{"formula": "amorphous Ge0.18As0.3Te0.37S0.15", "xc": "ML-r2SCAN with HSE06's shift", "remark": "a learned potential made the glass; this method failed a lab check", "predicted Eg (Tauc) [eV]": 0.79}
{"formula": "amorphous Lu0.46Si0.51S0.03", "xc": "ML-r2SCAN with HSE06's shift", "remark": "a learned potential made the glass; this method failed a lab check", "predicted Eg (Tauc) [eV]": 2.48}
{"formula": "amorphous Ge0.06As0.15Se0.79", "xc": "ML-r2SCAN with HSE06's shift", "remark": "a learned potential made the glass; this method failed a lab check", "predicted Eg (Tauc) [eV]": 1.58}
{"formula": "amorphous La0.55Ti0.06Te0.06Se0.33", "xc": "ML-r2SCAN with HSE06's shift", "remark": "a learned potential made the glass; this method failed a lab check", "predicted Eg (Tauc) [eV]": 2.38}
{"formula": "amorphous BaZrSiOxNy (Ba:Zr:Si = 62:27:11, O:N = 83:17)", "xc": "ML-r2SCAN with HSE06's shift", "remark": "a learned potential made the glass; this method failed a lab check", "predicted Eg (Tauc) [eV]": 3.50}
{"formula": "amorphous As0.08Te0.29S0.63", "xc": "ML-r2SCAN with HSE06's shift", "remark": "a learned potential made the glass; this method failed a lab check", "predicted Eg (Tauc) [eV]": 1.08}
{"formula": "amorphous SiSrOxNy (Si:Sr = 85:15, O:N = 33:67)", "xc": "ML-r2SCAN with HSE06's shift", "remark": "a learned potential made the glass; this method failed a lab check", "predicted Eg (Tauc) [eV]": 4.73}
{"formula": "amorphous Si80Mg14Nb6 oxide", "xc": "ML-r2SCAN with HSE06's shift", "remark": "a learned potential made the glass; this method failed a lab check", "predicted Eg (Tauc) [eV]": 4.94}
{"formula": "amorphous Li20Se80", "xc": "ML-r2SCAN with HSE06's shift", "remark": "a learned potential made the glass; this method failed a lab check", "predicted Eg (Tauc) [eV]": 1.54}
{"formula": "amorphous Si82B9Ba5Y4 oxide", "xc": "ML-r2SCAN with HSE06's shift", "remark": "a learned potential made the glass; this method failed a lab check", "predicted Eg (Tauc) [eV]": 6.95}
{"formula": "amorphous Ge21S10Se53Te16", "xc": "ML-r2SCAN with HSE06's shift", "remark": "a learned potential made the glass; this method failed a lab check", "predicted Eg (Tauc) [eV]": 1.41}
{"formula": "amorphous Ti0.6Y0.4O1.8", "xc": "ML-r2SCAN with HSE06's shift", "remark": "a learned potential made the glass; this method failed a lab check", "predicted Eg (Tauc) [eV]": 4.30}